Rough figures, taken from calculations and perturbed at random

* monoclinic HfO2 in P21/c, one Ba atom in place of a host Hf atom adjacent to a single Ba atom replacing Hf: approximate HSE06 (remark: Ba_Hf–Ba_Hf(-2) has rearranged away from the named sites) -2/-4 charge-state transition energy above the VBM 1.97 eV